Surrogate-model predictions

R-3m Sb2Te2Se(0001) on I4/mmm Sm2O2Te(102)
functional: surrogate r²SCAN+rVV10
work of separation: 0.42 J/m²

TmIn3 (100)/Re (0001) interface
functional: surrogate r²SCAN+rVV10
work of separation: 3.27 J/m²

Ta3Al2C (110)/K3AuO (110) interface
functional: surrogate r²SCAN+rVV10
remark: this method failed a lab check: work of separation
work of separation: 1.77 J/m²

AlP (110)/NaF (100) interface
functional: surrogate r²SCAN+rVV10
work of separation: 0.54 J/m²

ZnSe2 (100)/YNiBi (110) interface
functional: surrogate r²SCAN+rVV10
work of separation: 2.07 J/m²

CrB (010)/Pt2Si (101) interface
functional: surrogate r²SCAN+rVV10
work of separation: 3.68 J/m²

P63/mmc Mo2GaC(0001) on P6/mmm TaB2(0001)
functional: surrogate r²SCAN+rVV10
work of separation: 6.53 J/m²

Ir2Si (010)/TiSi2 (010) (Cmcm) interface
functional: surrogate r²SCAN+rVV10
work of separation: 4.49 J/m²

Ag (100)/BaTe2 (100) interface
functional: surrogate r²SCAN+rVV10
remark: this method failed a lab check: work of separation
work of separation: 0.98 J/m²

CoPt (101)/Cu2GeTe3 (101) interface
functional: surrogate r²SCAN+rVV10
work of separation: 1.86 J/m²

Fm-3m ZrC(100) on Fm-3m Na2O(111)
functional: surrogate r²SCAN+rVV10
remark: this method failed a lab check: work of separation
work of separation: 0.61 J/m²

P63/mcm Zr5Ge3(0001) on Fm-3m Au(111)
functional: surrogate r²SCAN+rVV10
work of separation: 3.38 J/m²

AuSn (0001)/ZnTiO3 (0001) interface
functional: surrogate r²SCAN+rVV10
remark: this method failed a lab check: work of separation
work of separation: 0.71 J/m²

Si (100)/InGaAs2 (001) [zincblende (100)] interface
functional: surrogate r²SCAN+rVV10
work of separation: 1.84 J/m²

P6/mmm TaB2(10-11) on Pmn21 Te2SO7(110)
functional: surrogate r²SCAN+rVV10
remark: this method failed a lab check: work of separation
work of separation: 1.29 J/m²

P-31m CdAs2O6(10-10) on Fm-3m MgO(100)
functional: surrogate r²SCAN+rVV10
work of separation: 0.95 J/m²

Cmcm NbB(111) on Pm-3m YZn(110)
functional: surrogate r²SCAN+rVV10
work of separation: 3.09 J/m²

Fm-3m HoN(100) on I4/mmm Rb2CaH4(001)
functional: surrogate r²SCAN+rVV10
work of separation: 0.39 J/m²

MgAg (100)/TiO2 (101) (P42/mnm) interface
functional: surrogate r²SCAN+rVV10
remark: this method failed a lab check: work of separation
work of separation: 1.82 J/m²

Sr (111) on an orthorhombic perovskite-structured CaSnO3 (001) substrate
functional: surrogate r²SCAN+rVV10
remark: this method failed a lab check: a work of adhesion's change between two substrates
work of separation: 2.35 J/m²

LaCuO3 (01-12)/Si (100) interface
functional: surrogate r²SCAN+rVV10
remark: this method failed a lab check: work of separation
work of separation: 5.94 J/m²

Co2MnSi (110)/Os (10-10) interface
functional: surrogate r²SCAN+rVV10
work of separation: 4.85 J/m²

Co2FeAl (111)/MgBe2N2 (0001) interface
functional: surrogate r²SCAN+rVV10
remark: this method failed a lab check: work of separation
work of separation: 1.34 J/m²

F-43m NiMnSb(100) on Pm-3m ZrRh3(100)
functional: surrogate r²SCAN+rVV10
work of separation: 4.11 J/m²

Re (10-10)/HfW2 (110) interface
functional: surrogate r²SCAN+rVV10
work of separation: 5.54 J/m²

Cmmm Nb5B6(010) on P6/mmm NbB2(0001)
functional: surrogate r²SCAN+rVV10
work of separation: 5.06 J/m²

Au (100)/ThNi2 (10-11) interface
functional: surrogate r²SCAN+rVV10
work of separation: 2.97 J/m²

Au (111) on a bismite-structured Bi2O3 (−101) substrate
functional: surrogate r²SCAN+rVV10
remark: this method failed a lab check: a work of adhesion's change between two substrates
work of separation: 0.76 J/m²

Ru (10-11)/CoPt (001) interface
functional: surrogate r²SCAN+rVV10
work of separation: 4.92 J/m²

cubic GeTe (110)/MgH2 (110) interface
functional: surrogate r²SCAN+rVV10
work of separation: 0.38 J/m²

bcc W (110)/Gd2BiO2 (103) interface
functional: surrogate r²SCAN+rVV10
work of separation: 2.61 J/m²

P6/mmm BaAg5(11-21) on Cmcm CrB(021)
functional: surrogate r²SCAN+rVV10
work of separation: 2.36 J/m²